To the reader: each result here is what a machine-learned model estimates the named functional would give, not a calculation or measurement. Some random noise has been added.

When a Cl interstitial defect paired with a Ca substitutional in α-Ge is treated with ML-hybrid DFT (HSE06), the association energy (neutral defects, positive means attraction) is 2.2 eV.
The ML-hybrid DFT (HSE06) functional places the E_bind (neutral defects, positive = bound) for arsenic substituting for oxygen paired with a boron interstitial in hexagonal lanthanum(III) oxide at 4.9 eV.
This section concerns a single Se atom replacing Si at the Si (111) face beneath a layer of Ir (remark: an idealized interface), whose best-site segregation energy in ML-DFT (r2SCAN) is -1.61 eV.
The ML-DFT (r2SCAN) result for the relaxed film-substrate work of separation of a layer of Al3Sc (111) on a substrate of Zr-terminated aluminium diboride-type ZrB2 (0001) with 9.8 Cl atoms per square nanometre sandwiched between them (remark: not checked against measurements) is 0.3 J m⁻².
In ML-hybrid DFT (HSE06), the binding energy (positive if they attract) (between neutral defects) associated with Bi on Ca's site next to Hf on Ca's site in CaF2 (Fm-3m) is about 0.3 eV.
For an overlayer of Au (111) on Nb-terminated aluminium diboride-type NbB2 (0001) with Ti at 0.62 monolayer coverage at the buried interface (remark: not checked against measurements), the relaxed work of separation (cost per unit area of detaching the film, with the impurity on the more favourable face) expected from ML-DFT (r2SCAN) is 3.52 J m⁻².
Result for one As atom in place of a host Si atom at the plane of contact between ScGa and SiGe (110) (remark: an idealized interface), ML-DFT (r2SCAN) level, segregation energy per dopant atom: -1.4 eV.
[ML-hybrid DFT (HSE06)] The pair binding energy (isolated defects minus complex) for neutral pair from neutral constituents for a pair made of gold in an interstitial position and substitutional strontium on the boron site in hexagonal boron nitride is 2.61 eV.
Density functional theory with ML-hybrid DFT (HSE06) puts the E_bind for neutral defects (positive = bound) for the (Auᵢ–Nᵢ) defect complex in diamond cubic Si (Fd-3m, no. 227) at 1.6 eV.
In ML-hybrid DFT (HSE06), the binding energy (isolated defects minus complex) for neutral pair from neutral constituents associated with Cl at the P position complexed with S at the P position (ClP–SP) in 3C-gallium phosphide is 0.2 eV.
The ML-hybrid DFT (HSE06) full dissociation energy (cost of separating the cluster into a vacancy and individual dopants, all neutral) for a vacancy with one Se and two B on neighbouring lattice sites in Si is 4.1 eV.
Within ML-DFT (r2SCAN), the segregation energy (negative when the best interface site is more stable than a site inside the semiconductor) for one Pd atom in an interstitial position at the interface of Y on SiGe (001) (remark: an idealized interface) comes to -2.2 eV.
Note on the B2Sb2V complex in diamond-cubic Ge (Fd-3m): total binding energy (energy released on assembling the neutral cluster from isolated neutral defects) with ML-hybrid DFT (HSE06) is 3.6 eV.
The ML-hybrid DFT (HSE06) prediction for the pairing energy for neutral pair from neutral constituents (positive if bound) of a W–Sb defect pair (WSi–SbSi) in elemental silicon-I is 1.34 eV.
The ML-DFT (r2SCAN) value of the interfacial work of separation (both surfaces relaxed, impurity retained by the one that binds it more strongly) for Pd (111) on orthorhombic perovskite-type SrSnO3 (001) with N at a dose of 9.8e14 cm^-2 trapped beneath the film (remark: not checked against measurements) is 0.1 J m⁻².
We report the ML-hybrid DFT (HSE06) binding energy (neutral pair from neutral constituents, positive = bound) for the F-Hf pair (Fᵢ–Hfᵢ) in ZrSiO₄ (I4₁/amd, #141) as 6.5 eV.
With exchange and correlation described by ML-hybrid DFT (HSE06), the binding energy (positive if they attract) (between neutral defects) for a vacancy of Mo next to Sb on S's site in 2H-MoS2 (P63/mmc) is 1.7 eV.
The value we adopt for the ML-DFT (r2SCAN) separation energy per unit area (after relaxation, impurity kept on the side that minimizes the energy) of an interface holding S impurities at 2.8e14 cm⁻² between Pt (111) and rhombohedral trifluoride-type AlF3 (01-12) (remark: not checked against measurements) is 0.1 J m⁻².
